Machine-learning estimates, not calculations

At the ML-HSE06 level, a carbon atom occupying an oxygen site next to an I_O substitution in β-Ga2O3 shows an energy lowering upon pairing, C_O(0) + I_O(+1) → C_O–I_O(+1) of 0.59 eV.
At the ML-predicted HSE06 level, Bi on C's site next to interstitial Fe in 3C-SiC shows a neutral complex dissociation energy of 0.48 eV.
At the ML-HSE06 level, substitutional Zr on the Al sublattice next to a Na interstitial in α-Al2O3 (space group R-3c) shows a neutral binding energy of 1.89 eV.
According to ML-estimated HSE06, the Ga_Si-P_Si pair in diamond cubic Si (space group Fd-3m) has a charge-neutral pair binding energy of 1.93 eV.
According to surrogate HSE06, interstitial H next to interstitial Hf in monoclinic HfO2 has a binding energy of the complex formed via H_i(-1) + Hf_i(0) → H_i–Hf_i(-1) of 0.85 eV.
At the ML-predicted HSE06 level, a complex of Fe replacing a Ga atom and interstitial Ga in wurtzite GaN (space group P63mc) shows a pair binding energy for a Fermi level at mid-gap of 2.03 eV.